| Formula | Functional | Remark | Volumetric mass density [g/cc] |
|---|---|---|---|
| melt-quenched amorphous AlLaYOx (Al:La:Y = 54:33:13) | ML-r²SCAN+rVV10 | a learned potential made the glass | 4.7 |
| melt-quenched amorphous Cu₀.₅₂N₀.₄₈ | ML-r²SCAN | a learned potential made the glass | 5.4 |
| melt-quenched amorphous Al₀.₈₈La₀.₀₉Te₀.₀₃Ox | ML-r²SCAN+rVV10 | a learned potential made the glass | 3.7 |
| melt-quenched amorphous Si₀.₅₉Nb₀.₃₃Ti₀.₀₈Ox | ML-r²SCAN+rVV10 | a learned potential made the glass | 3.0 |
| melt-quenched amorphous In₀.₆₁Ga₀.₂₇W₀.₁₂Ox | ML-r²SCAN+rVV10 | a learned potential made the glass | 6.6 |
| melt-quenched amorphous Ti₀.₄₅Al₀.₄₃La₀.₁₂Ox | ML-r²SCAN+rVV10 | a learned potential made the glass | 4.0 |
| melt-quenched amorphous As₀.₄₄Te₀.₄₃Si₀.₁₃ | ML-r²SCAN+rVV10 | a learned potential made the glass | 4.9 |
| melt-quenched amorphous Si₀.₄Hf₀.₃₁Al₀.₂₉Ox | ML-r²SCAN+rVV10 | a learned potential made the glass | 4.7 |